NaCuSnTeSe (space group Pnma, #62) / ML-DFT-r2SCAN / conduction-band effective mass 0.35 m_e
RbLuSe<sub>2</sub> (space group R-3, #148) / ML-r²SCAN+rVV10 / conduction-band effective mass 0.56 m_e
MgZn4ScGaO8 (space group Cm) / ML-r²SCAN, without spin-orbit coupling, over all directions / conduction-band effective mass 0.32 m_e
C8H7N3S2 (space group P212121) / ML-DFT-r2SCAN / conduction-band effective mass 6.0 m_e
BaCaCd2Te4 (space group Cm) / ML-r²SCAN+rVV10 / conduction-band effective mass 0.31 m_e
Na<sub>2</sub>InAlSe<sub>2</sub>S<sub>2</sub> (space group P1, #1) / ML-r²SCAN, over all directions / conduction-band effective mass 0.32 m_e
Sr18H18NiN4O6 (space group P-1) / ML-r²SCAN+rVV10 / conduction-band effective mass 3.5 m_e
C<sub>5</sub>H<sub>6</sub>N<sub>4</sub>O (space group P2<sub>1</sub>, #4) / ML-r²SCAN+rVV10 / conduction-band effective mass 5.2 m_e
BaMoS<sub>4</sub> (space group P2<sub>1</sub>/c, #14) / ML-r²SCAN+rVV10 / conduction-band effective mass 2.43 m_e
Cs<sub>2</sub>PbHg<sub>2</sub>Te<sub>4</sub> (space group C2/m, #12) / ML-DFT-r2SCAN / conduction-band effective mass 0.31 m_e
RbLaUS<sub>5</sub> (space group Cmcm, #63) / ML-r²SCAN+rVV10 / conduction-band effective mass 9.7 m_e
LuPO<sub>4</sub> (space group I4<sub>1</sub>/amd, #141) / ML-DFT-r2SCAN / conduction-band effective mass 0.55 m_e
CsTl<sub>5</sub>Sn<sub>2</sub>Br<sub>10</sub> (space group P-1, #2) / ML-r²SCAN+rVV10 / conduction-band effective mass 0.58 m_e
MgSc<sub>2</sub>HfTe<sub>6</sub> (space group C2/m, #12) / ML-r²SCAN+rVV10 / conduction-band effective mass 0.53 m_e
Cs<sub>2</sub>Se (space group P6<sub>3</sub>/mmc, #194) / ML-r²SCAN+rVV10 / conduction-band effective mass 0.35 m_e
BaTcCl6 (space group C2/c) / ML-r²SCAN+U+rVV10 / conduction-band effective mass 9.9 m_e
NaMgAgBr2Cl5 (space group P21/c) / ML-r²SCAN+rVV10 / conduction-band effective mass 5.9 m_e
TlHSO3 (space group P-1) / ML-DFT-r2SCAN / conduction-band effective mass 1.24 m_e
AuInGeTe<sub>4</sub> (space group I-4, #82) / ML-DFT-r2SCAN / conduction-band effective mass 0.31 m_e
SrCd<sub>2</sub>MnBr<sub>8</sub> (space group P2/m, #10) / ML-r²SCAN+U+rVV10 / conduction-band effective mass 0.37 m_e
Ba<sub>3</sub>CaMg<sub>2</sub>Te<sub>2</sub>O<sub>12</sub> (space group R3m, #160) / ML-DFT-r2SCAN / conduction-band effective mass 0.43 m_e
Mg2SnAs2 (space group P-3m1) / ML-DFT-r2SCAN / conduction-band effective mass 0.221 m_e
Li2FeRhO4 (space group P2/m) / ML-r²SCAN+U / conduction-band effective mass 4.8 m_e
La3VO6 (space group Cmc21) / ML-r²SCAN+U / conduction-band effective mass 5.5 m_e